Crystal & Space group & System & Theory & Remark & Result \\
\hline
Ti0.7Sc0.3O1.85/InSb interface & - & - & ML-r2SCAN with hybrid band edges & a learned potential made the glass; this method failed a lab check & electron barrier 1.96 eV \\
Im-3m Ta(110) on Imm2 Cu2GeTe3(010), fit 3 & - & - & ML-r2SCAN+rVV10 & this method failed a lab check & work of separation 2.51 J/m² \\
Pt(100)/NbBO4(110) junction & - & - & ML-r2SCAN+rVV10 & this method failed a lab check & work of separation 1.20 J/m² \\
La7InGa7RhF48 & R3c & - & ML-r2SCAN meta-GGA & - & mean electron mass 18.5 m_e \\
YMgRhSn2 & C2/m & - & ML-r2SCAN meta-GGA & - & estimated band gap 0.00 eV \\
Im-3m Li(110) on R-3m KErS2(10-14) & - & - & ML-r2SCAN+rVV10 & this method failed a lab check & work of separation 0.61 J/m² \\
Cd1 Cu2 S2 Se2 Sn1 & No. 5 & substitutional In on the Cd site (In_Cd) & ML-r2SCAN with HSE06 band edges & further charges may be stable & transition level above valence band (+1/0) 0.83 eV \\
film of V3Rh on SiGe(110) & - & - & ML-r2SCAN with HSE06 band edges & this method failed a lab check & electron barrier 0.70 eV \\
Pt & No. 225 & dilute As impurity & ML-r2SCAN meta-GGA & - & heat of solution from its element 0.24 eV \\
amorphous Si89W11 oxynitride with 8% N & - & - & ML-r2SCAN meta-GGA & a learned potential made the glass & static dielectric constant 4.70 \\
a-Hf0.56Sr0.37Al0.07O1.59 & - & - & ML-r2SCAN+rVV10 & a learned potential made the glass & Young's modulus 96 GPa \\
Al1 Cs3 Se4 & No. 72 & for T = 300 K & ML-r2SCAN meta-GGA & - & isotopically pure lattice thermal conductivity 0.39 W/(m K) \\
a-Sc0.63Si0.3Ta0.07O1.72 & - & - & ML-HSE06 hybrid DFT & a learned potential made the glass & estimated gap with tail states 5.35 eV \\
a-Ge0.79Si0.21 & - & - & ML-r2SCAN+rVV10 & a learned potential made the glass & formation energy 0.19 eV/atom \\
monolayer WSSe (S side down) in contact with AuIn2(111) & - & - & ML-r2SCAN+rVV10 with HSE06 band edges & this method failed a lab check & electron barrier 0.42 eV \\
Ba7 Nb4 O24 Rb1 Sc4 & No. 115 & - & ML-r2SCAN meta-GGA & - & shear modulus 95 GPa \\
Cr2 O4 Sr1 & No. 11 & for T = 300 K & ML-r2SCAN+U & - & isotopically pure lattice thermal conductivity 17.9 W/(m K) \\
AlSb(100) covered by rhombohedral GeTe(11-20) & - & - & ML-r2SCAN+rVV10 with HSE06 band edges & - & valence offset (film less substrate) 0.37 eV \\
Al1 As2 K2 Na1(011) surface & No. 72 & from the bulk band edges & ML-r2SCAN+rVV10 & - & ionization energy 3.63 eV \\
Al2 B3 Co3 Mo1(211) surface & No. 51 & - & ML-r2SCAN meta-GGA & - & surface energy 2.49 J/m2 \\
Ge4 Y2 Zr3(130) surface & No. 14 & - & ML-r2SCAN meta-GGA & - & surface energy 1.62 J/m2 \\
Ga3SbP2 & I-4m2 & - & ML-r2SCAN+rVV10 & - & energy of formation -0.36 eV/atom \\
DyH2(111)/monoclinic HfO2(111) interface & - & - & ML-r2SCAN+rVV10 with HSE06 band edges & this method failed a lab check; 4f levels left out & electron barrier 0.93 eV \\
film of TiGa3 on H-terminated diamond(111) & - & - & ML-r2SCAN with HSE06 band edges & this method failed a lab check & electron barrier 4.85 eV \\
monolayer PbI2 in contact with Ir(110) & - & - & ML-r2SCAN+rVV10 with HSE06 band edges & this method failed a lab check & electron barrier 0.57 eV \\
HfO2/HfZn interface, interfacial oxygen 2 nm⁻² & - & - & ML-r2SCAN meta-GGA & a learned potential made the glass & unrelaxed work of separation 3.57 J/m² \\
monolayer PtSe2 on ZrC(100) & - & - & ML-r2SCAN+rVV10 & - & unrelaxed work of separation 0.78 J/m² \\
SiO2(101) [P4_12_12] covered by Ge2As2Te5(0001) & - & - & ML-r2SCAN+rVV10 with HSE06 band edges & - & valence offset (film less substrate) 4.10 eV \\
LiNbO2(0001)/Si2CN4(100) junction & - & - & ML-r2SCAN+rVV10 & this method failed a lab check & work of separation 0.80 J/m² \\
LiBi4F13 & I-4 & - & ML-r2SCAN meta-GGA & without LO-TO splitting & top optical phonon 501 cm-1 \\
KAlTe2 & I4/mcm & (101) surface & an ML model of the study of adsorption in HSE06+D4 (starting from r2SCAN+rVV10's structures) & - & adsorption energy of CO by HSE06+D4 -0.45 eV \\
Sc2V4GaO11 & P-1 & at 300 K & ML-r2SCAN+U & - & isotopically pure lattice thermal conductivity 8.9 W/(m K) \\